Approximate values from a learned model for materials that may not exist.

Calculations on Rb3BiO3 [P213] with ML-HSE06 yield an electronic polarizability of 16.0 Å³ per formula unit.

With ML-r²SCAN, we obtain for CaCs₂ClF₈ [I-4] a conduction-band density-of-states effective mass of 16.6 m_0.

Calculations on AuKI₂Cl₂ [C2/c] with ML-r2SCAN + SOC yield a CB spin splitting of 0.0 meV.

With ML-r2SCAN shifted to the HSE06 gap, we obtain for Na₈SiP₄ [Fd-3m] an α_dir(589 nm) of 2.5 per μm.

Calculations on Mg₃RhCo [Cmmm] with ML-LDA yield a modulus of the electron spin polarization P(EF) of 0.4 %.

Calculations on Sn on the Zn site (Sn_Zn) in ZnBa₂Sb₂ [Ibam] with ML-HSE06 (remark: further charges may be stable) yield a (0/-) acceptor level below the conduction band of 0.05 eV.

Calculations on Ca3Mg4Al8Cu16Rh8 [I4/m] with ML-r²SCAN yield a DOS(EF) of 0.333 per eV per atom.

With ML-r2SCAN+rVV10, we obtain for InO₂ [C2/m] a C66 of 54.3 GPa.

With ML-r2SCAN+U, we obtain for MnCu₂F₈ [C2/m] an effective electron mass in the c direction of 2.45 m_0.

Calculations on SrPdI₄O₁₂ [P1] with ML-r²SCAN yield a band center of the strongest IR absorption of 674 cm⁻¹.

With ML-r²SCAN, we obtain for Cd₄Cu₁₃La₆ [Im-3m] a Young's modulus of 74 GPa.

Calculations on BeGe₂B₂O₈ [I4₁/acd] with ML-r2SCAN shifted to the HSE06 gap yield a Δn at 589 nm of 0.0100.

With ML-r²SCAN, we obtain for CoSi₁₈Ru₂ [P-4] a minimum unscreened plasma energy over polarizations of 1.62 eV.

With ML-r²SCAN, we obtain for RbK2CrH6 [Pnnm] a ΔE to next CB (same spin) of 0.05 eV.

With ML-r²SCAN, we obtain for Sn₄AuAg [P4/mmm] a C13 of 59 GPa.

Calculations on ScW4Co8Ga3 [Pm-3m] with ML-r²SCAN yield a modulus of the electron spin polarization P(EF) of 93.1 %.